Estimated by a model fitted to DFT

According to ML-predicted r²SCAN+rVV10, Pm3̄m TiIr₃ (110)/Pm3̄m ScPd₃ (111) has a work of separation of 3.84 J/m². According to ML-predicted r²SCAN+rVV10, I4/mmm Gd₂BiO₂ (001)/Pm3̄m TbZn (110) has a work of separation of 2.13 J/m². At the ML-predicted r²SCAN+rVV10 level, P-3m1 MgBr2(0001) on Fd-3m Si(110) shows a work of separation of 0.2 J/m². At the ML-predicted r²SCAN+rVV10 level, I4mm BaSrTi2O6(100) [perovskite (110)] on Pnma LaRhO3(001) shows a work of separation of 2.03 J/m². At the ML-predicted r²SCAN+rVV10 level, Fd-3m ZnCr2O4(100) on R-3m Cs2O(10-14) shows a work of separation of 1.63 J/m². At the ML-predicted r²SCAN+rVV10 level, I4/mmm In (110)/P4₁2₁2 TeO₂ (100) (remark: this method failed a lab check: work of separation) shows a work of separation of 0.76 J/m². At the ML-predicted r²SCAN+rVV10 level, P6/mmm TiB2(10-12) on P4/nmm NdSF(001) (remark: this method failed a lab check: work of separation) shows a work of separation of 1.91 J/m². At the ML-predicted r²SCAN+rVV10 level, Pnma PdGe(011) on R32 Ni3S2(10-11) shows a work of separation of 1.34 J/m². At the ML-predicted r²SCAN+rVV10 level, Pnma ScAlO₃ (110)/P4₂/mnm MnF₂ (101) shows a work of separation of 1.32 J/m². According to ML-predicted r²SCAN+rVV10, I4̄3d Y₂C₃ (110)/P6₃/mmc Mg (0001) has a work of separation of 1.34 J/m². According to ML-predicted r²SCAN+rVV10, Pm-3m Ca3SnO(110) on F-43m CuI(110) has a work of separation of 0.88 J/m². At the ML-predicted r²SCAN+rVV10 level, I4/mcm TiSb2(101) on P6/mmm YSi2(10-10) shows a work of separation of 1.38 J/m². At the ML-predicted r²SCAN+rVV10 level, P63/mmc Nb2GaC(0001) on C2/m TaSb2(10-1) shows a work of separation of 2.64 J/m². At the ML-predicted r²SCAN+rVV10 level, Fd3̄m LiGa (111)/F4̄3m GaP (111)A (remark: this method failed a lab check: work of separation) shows a work of separation of 1.36 J/m². According to ML-predicted r²SCAN+rVV10, Fm3̄m HfN (100)/P4̄m2 AlInP₂ (112) [zincblende (110)] (remark: this method failed a lab check: work of separation) has a work of separation of 1.61 J/m². At the ML-predicted r²SCAN+rVV10 level, Fm3̄m Pb (111)/Pmmn RuB₂ (100) shows a work of separation of 1.81 J/m². According to ML-predicted r²SCAN+rVV10, Fm3̄m Fe₃Si (110)/Fd3̄m HfW₂ (100) has a work of separation of 4.34 J/m². At the ML-predicted r²SCAN+rVV10 level, Pm3̄n V₃Si (100)/P4₂/mnm ZnSb₂O₆ (100) (remark: this method failed a lab check: work of separation) shows a work of separation of 4.38 J/m². At the ML-predicted r²SCAN+rVV10 level, a Co (0001) coating on tugarinovite-structured WO₂ (111) (remark: this method has passed no lab check, and failed one on pairs that react) shows a work of separation of 2.17 J/m². At the ML-predicted r²SCAN+rVV10 level, R3̄c LaCuO₃ (011̄2)/I4/mcm Pt₃Ge (112) shows a work of separation of 2.79 J/m². At the ML-predicted r²SCAN+rVV10 level, P63/m Si3N4(10-10) on R-3m SrCN2(01-12) shows a work of separation of 1.46 J/m². According to ML-predicted r²SCAN+rVV10, Fd3̄m ZrMo₂ (100)/Pm3̄m VIr₃ (100) has a work of separation of 5.92 J/m². According to ML-predicted r²SCAN+rVV10, Pm3̄m ZrRu (111)/P3̄m1 La₂O₃ (0001) (remark: this method failed a lab check: work of separation) has a work of separation of 2.02 J/m². At the ML-predicted r²SCAN+rVV10 level, R-3c Ga2O3(01-12) on R-3c Cr2O3(01-12) shows a work of separation of 3.58 J/m². At the ML-predicted r²SCAN+rVV10 level, Im-3m Li(100) on I4/mcm Fe2B(101) shows a work of separation of 2.42 J/m². According to ML-predicted r²SCAN+rVV10, Fd3̄m PrPt₂ (110)/P6₃mc ZnO (112̄0) (remark: this method failed a lab check: work of separation) has a work of separation of 2.3 J/m². At the ML-predicted r²SCAN+rVV10 level, P6₃/mmc Cd (101̄1)/Pnma Ni₂Si (101) shows a work of separation of 2.37 J/m². According to ML-predicted r²SCAN+rVV10, P6₃/mmc La (0001)/Fm3̄m Pt (100) has a work of separation of 4.86 J/m². According to ML-predicted r²SCAN+rVV10, Pnma Pt₂Ge₃ (001)/Pnma ZrPtGe (001) has a work of separation of 2.59 J/m². According to ML-predicted r²SCAN+rVV10, Pm3̄m YB₆ (110)/Pa3̄ RuSe₂ (100) (remark: this method failed a lab check: work of separation) has a work of separation of 1.83 J/m². According to ML-predicted r²SCAN+rVV10, Fd-3m Ti2C(100) on I-42d MgSiAs2(101) (remark: this method failed a lab check: work of separation) has a work of separation of 2.25 J/m². According to ML-predicted r²SCAN+rVV10, P6₃/mmc InGaO₃ (0001)/Fd3̄m C (111) has a work of separation of 2.9 J/m².